# Machine-learning estimates (not first-principles results)

ML-DFT-r2SCAN run on cadmium selenide (10-10) covered by Lu5Si3 finished: interfacial energy σ = -1.19 J/m²
ML-r²SCAN and r²SCAN+rVV10 run on Co8Ge9Te7 in P1, No. 1 finished: ion-clamped dielectric constant = 25.2